| formula | symmetry | functional | surface energy [J/m2] |
|---|---|---|---|
| Ta3W2Si3(301) slab | Ibam | ML-r2SCAN | 2.65 |
| La5Ge3Sb(112) slab | P4/ncc | ML-PBEsol | 0.92 |